# Values estimated by a neural network

Pt5Tc3(10-12) surface (P6_3/mcm, no. 193) by ML-PBEsol → work function Φ 5.21 eV
RaPbSe2 (R-3m, no. 166), 300 K by ML-r2SCAN+rVV10 → lattice thermal conductivity κl in the absence of isotopic disorder 1.00 W/mK
LiCd2AlTe4 (I-42m) by ML-r2SCAN+rVV10 → mh 0.72 mₑ
Zn0.7La0.15B0.15O1.15 glass by ML-r2SCAN+rVV10 (remark: a learned potential made the glass) → elastic modulus 80 GPa
interface between Cr3B4 and c-BN(001) by ML-r2SCAN with HSE06 band edges (remark: this method failed a lab check) → Schottky barrier height for electrons 3.07 eV
Ti0.57La0.43O1.785 glass by ML-r2SCAN+rVV10 (remark: a learned potential made the glass) → elastic modulus 98 GPa
CaMo3Se4 (P-1, no. 2) by ML-r2SCAN+rVV10 (remark: without LO-TO splitting) → highest Γ-point phonon frequency 315 cm-1
Y2Zn5Ge (Cmcm, no. 63), neutral Y vacancy (V_Y), Y-rich conditions by ML-r2SCAN → defect formation energy 3.51 eV
Ba5Pa4O15 (P-3c1, no. 165), N replacing O (N_O) by an ML model of the study of a defect (r2SCAN, against HSE06's band edges) (remark: further charges may be stable) → energy of formation of the defect with the Fermi energy at the gap centre, in the growth limit that favours it 1.49 eV
Ag2MgSiSeS3(010) surface (Cm, no. 8) by ML-r2SCAN → ionisation energy 5.87 eV
Rb3Cd2SnF9 (P-3m1, no. 164) by ML-r2SCAN → mh 1.33 mₑ
K0.44Zn0.33Ge0.23O1.01 glass by ML-r2SCAN+rVV10 (remark: a learned potential made the glass) → gravimetric density 3.90 g/cm³
Na2SiTe3 (Pnma, no. 62), temperature: 300 by ML-r2SCAN → isotopically pure average lattice thermal conductivity at 300 K (r2SCAN, BTE) 0.41 W/mK
CaAuIn4 (Cmcm), (112) surface by ML-r2SCAN → surface energy 0.59 J/m²
Cr8Co4Te3WO24 (Pna2_1, no. 33) by ML-HSE06 → electronic dielectric constant 4.96
Pt2InSb (Pbcm) by ML-r2SCAN → plasma frequency ωp 5.60 eV
2L-SrBr2 by ML-r2SCAN+rVV10 (remark: this method failed a lab check) → work of adhesion 0.219 J/m²
Zn0.69Sn0.23Al0.08O1.27 glass by ML-r2SCAN+rVV10 (remark: a learned potential made the glass) → gravimetric density 5.75 g/cm³
Li2GeO3 (lithium metagermanate) (Cmc2_1, no. 36), Ni at an interstitial site (Ni_i), defect formation energy minimized over growth conditions by ML-r2SCAN with HSE06 band edges (remark: further charges may be stable) → E_form (EF at midgap) 2.22 eV
MgW2O4 (P42/nmc) by ML-r2SCAN+U → average linear thermal expansivity at T = 300 K 3.6 ppm/°C
interface of CdMgSe (87.5% Cd) with CdSTe (37.5% Te), strained to GaSb (110) by ML-HSE06 + spin-orbit coupling (remark: this method failed a lab check) → valence band offset of Cd0.875Mg0.125Se with respect to CdS0.625Te0.375 -0.39 eV
P4/nmm Ba2OTe(001) on F-43m NbFeSb(110) by ML-r2SCAN+rVV10 (remark: this method failed a lab check) → interfacial work of separation 0.81 J/m²
La3Sc in contact with a-SiO2 by ML-r2SCAN (remark: a learned potential made the glass) → work of separation with slabs frozen at the interface geometry 3.11 J/m²
Y4ZrGa2Ni3Ru (P1, no. 1) by ML-HSE06 → predicted Eg 0.00 eV
interface between AuGa2 and 6H-SiC(0001) by ML-r2SCAN → interface energy per unit area 1.60 J/m²
Ca3InAlO6 (P-6m2, no. 187) by ML-r2SCAN → total (electronic + ionic) dielectric constant 14.2
Pt5Cu4Al (P4/mmm) by ML-r2SCAN → formation enthalpy -0.40 eV atom⁻¹
CaGd2Sb2(201) surface (P4/mbm, no. 127) by ML-RPBE → E_ads of OH (RPBE) -2.23 eV
Mg3Ge2MoO10 (Cmcm, no. 63) by ML-HSE06 → electronic dielectric constant 3.55
ZrMgLa(10-10) surface (P-62m, no. 189) by ML-r2SCAN → surface energy 1.02 J/m²
Hf0.66Al0.29Sr0.05O1.805 glass by ML-r2SCAN+rVV10 (remark: a learned potential made the glass) → per-atom formation energy -3.59 eV atom⁻¹
boron silicon oxynitride glass (Si/(B+Si) = 0.42, N/(N+O) = 0.26) by ML-r2SCAN+rVV10 (remark: a learned potential made the glass) → per-atom formation energy -2.19 eV atom⁻¹